# Neural-network predictions (not calculations)

Formula	Symmetry	Theory	Magnitude of the valence-band spin splitting [meV]
barium gold gallium selenide (BaAuGaSe3)	C2/m, monoclinic	ML-r2SCAN + spin-orbit coupling	0.00
ammonium hexafluorotitanate	P-3m1, trigonal	ML-r2SCAN + spin-orbit coupling	0.00
CsKBaTe7As3	P-1, triclinic	ML-r2SCAN + spin-orbit coupling	0.00
Ba2Zn(GdO3)2	R-3, rhombohedral	ML-r2SCAN + spin-orbit coupling	0.00